Surrogate-model predictions

| Compound | Case | Functional | Remark | Result |
|---|---|---|---|---|
| c-In2O3 | S on the O site complexed with the vanadium interstitial | ML-estimated DFT-HSE06 | shallow levels aren't counted | transition level ε(5+/3+) measured down from the CBM 1.74 eV |
| rock salt MgO | Mg-on-O antisite defect complexed with the Cr interstitial | surrogate DFT-HSE06 | shallow levels aren't counted | transition level ε(4+/3+) measured down from the CBM 4.04 eV |